Estimated by a model fitted to DFT

estimated r2SCAN+rVV10 gives Pm-3m YbIn(100) on Pmc21 InGaN2(010) [wurtzite (10-10)] (remark: this method failed a lab check: work of separation) an ideal work of separation (W_sep) of 2.29 J/m². estimated r2SCAN+rVV10 predicts that NbN(100) (Fm-3m) on GaS(0001) (P63/mmc) (remark: this method failed a lab check: work of separation) has an ideal work of separation (W_sep) of 0.8 J/m². estimated r2SCAN+rVV10 predicts that TiTc(100) (Pm-3m) on Cu2O(111) (Pn-3m) (remark: this method failed a lab check: work of separation) has an ideal work of separation (W_sep) of 3.4 J/m². estimated r2SCAN+rVV10 predicts that Nb2Se(001) (C2/m) on Ti2GaN(10-11) (P63/mmc) has an ideal work of separation (W_sep) of 1.64 J/m². estimated r2SCAN+rVV10 gives BeO(0001)A (P63mc) on ZnPdF6(01-12) (R-3) an ideal work of separation (W_sep) of 1.47 J/m². estimated r2SCAN+rVV10 predicts that ZrSi2(010) (Cmcm) on TmAu(110) (Pm-3m) has an ideal work of separation (W_sep) of 2.93 J/m². estimated r2SCAN+rVV10 gives P4/mcc NbTe4(100) on P21/c Ba3P14(010) (remark: this method failed a lab check: work of separation) an ideal work of separation (W_sep) of 0.3 J/m². estimated r2SCAN+rVV10 gives Fm-3m NaCl(100) on P-3m1 Mg3Sb2(0001) an ideal work of separation (W_sep) of 0.48 J/m². estimated r2SCAN+rVV10 gives Co2MnGa(110) (Fm-3m) on GaP(110) (F-43m) (remark: this method failed a lab check: work of separation) an ideal work of separation (W_sep) of 2.23 J/m². estimated r2SCAN+rVV10 predicts that Fd-3m HfMo2(111) on I4/mcm Hf2Ge(112) has an ideal work of separation (W_sep) of 5.43 J/m². estimated r2SCAN+rVV10 gives PdCoO2(01-12) (R-3m) on MoTe2(001) (P21/m) an ideal work of separation (W_sep) of 0.78 J/m². estimated r2SCAN+rVV10 predicts that HfSi(210) (Pnma) on KBr(100) (Fm-3m) (remark: this method failed a lab check: work of separation) has an ideal work of separation (W_sep) of 0.4 J/m². estimated r2SCAN+rVV10 predicts that Ti5Si3(10-10) (P63/mcm) on Hf3Si2(100) (P4/mbm) has an ideal work of separation (W_sep) of 3.63 J/m². estimated r2SCAN+rVV10 predicts that Ce(111) on top of Mo-ended A15-structured Mo3Si(001) (remark: this method has passed no lab check, and failed one on pairs that react) has a separation work of 3.42 J/m². estimated r2SCAN+rVV10 predicts that Ta(100) (Im-3m) on K2PtS2(011) (Immm) (remark: this method failed a lab check: work of separation) has an ideal work of separation (W_sep) of 1.1 J/m². estimated r2SCAN+rVV10 predicts that Ba3Nb2O8(0001) (R-3m) on CaCrO4(110) (I41/amd) has an ideal work of separation (W_sep) of 0.63 J/m².